* Cr₃Cu gate electrode on a-HfO₂: ML-DFT-r2SCAN (remark: a learned potential made the glass; this method failed a lab check) EWF 3.92 eV
* Nb₃Ba gate electrode on a-Al₂O₃: ML-DFT-r2SCAN (remark: a learned potential made the glass; this method failed a lab check) EWF 3.29 eV
* ReCo gate electrode on a-Al₂O₃: ML-DFT-r2SCAN (remark: a learned potential made the glass; this method failed a lab check) EWF 4.42 eV
* Mo3Re on amorphous HfO2 with 7 O/nm² between them: ML-DFT-r2SCAN (remark: a learned potential made the glass; this method failed a lab check) EWF 4.45 eV
* crystalline Nb₃GaN₄ gate electrode on a-HfO₂: ML-DFT-r2SCAN (remark: a learned potential made the glass; this method failed a lab check) EWF 4.06 eV
* SiY gate electrode on a-SiO₂: ML-DFT-r2SCAN (remark: a learned potential made the glass; this method failed a lab check) EWF 3.31 eV
* Ni3Bi on amorphous HfO2: ML-DFT-r2SCAN (remark: a learned potential made the glass; this method failed a lab check) EWF 4.20 eV
* largely disordered AlCd on amorphous ZrO2: ML-DFT-r2SCAN (remark: a learned potential made the glass; this method failed a lab check) EWF 3.59 eV
* Au3V on amorphous HfO2: ML-DFT-r2SCAN (remark: a learned potential made the glass; this method failed a lab check) EWF 4.41 eV
* Re3Pb on amorphous HfO2: ML-DFT-r2SCAN (remark: a learned potential made the glass; this method failed a lab check) EWF 4.43 eV
* crystalline Re₃MnN₄ gate electrode on a-HfO₂, with 4.5 O/nm² at the interface: ML-DFT-r2SCAN (remark: a learned potential made the glass; this method failed a lab check) EWF 5.06 eV
* Bi₃Ga gate electrode on a-HfO₂, with 2 O/nm² at the interface: ML-DFT-r2SCAN (remark: a learned potential made the glass; this method failed a lab check) EWF 4.57 eV
* AuCr gate electrode on a-ZrO₂: ML-DFT-r2SCAN (remark: a learned potential made the glass; this method failed a lab check) EWF 4.28 eV
* CaCo on amorphous SiO2: ML-DFT-r2SCAN (remark: a learned potential made the glass; this method failed a lab check) EWF 2.95 eV
* Ti₃Mg gate electrode on a-HfSiO₄: ML-DFT-r2SCAN (remark: a learned potential made the glass; this method failed a lab check) EWF 3.74 eV
* crystalline TaTc gate electrode on a-ZrO₂: ML-DFT-r2SCAN (remark: a learned potential made the glass; this method failed a lab check) EWF 3.88 eV
* crystalline WZrN₂ gate electrode on a-Al₂O₃, with 2 O/nm² at the interface: ML-DFT-r2SCAN (remark: a learned potential made the glass; this method failed a lab check) EWF 4.61 eV
* Ta3Pd on amorphous HfO2: ML-DFT-r2SCAN (remark: a learned potential made the glass; this method failed a lab check) EWF 3.82 eV
* AuW gate electrode on a-ZrO₂: ML-DFT-r2SCAN (remark: a learned potential made the glass; this method failed a lab check) EWF 4.38 eV
* crystalline Ag3Nb on amorphous Al2O3 with 4.5 O/nm² between them: ML-DFT-r2SCAN (remark: a learned potential made the glass; this method failed a lab check) EWF 4.89 eV
* largely disordered Tc₃Zr gate electrode on a-HfO₂: ML-DFT-r2SCAN (remark: a learned potential made the glass; this method failed a lab check) EWF 3.93 eV
* Ca3Si on amorphous Al2O3: ML-DFT-r2SCAN (remark: a learned potential made the glass; this method failed a lab check) EWF 3.20 eV
* crystalline Ru3Ir on amorphous HfO2: ML-DFT-r2SCAN (remark: a learned potential made the glass; this method failed a lab check) EWF 4.68 eV
* W₃Co gate electrode on a-SiO₂: ML-DFT-r2SCAN (remark: a learned potential made the glass; this method failed a lab check) EWF 4.22 eV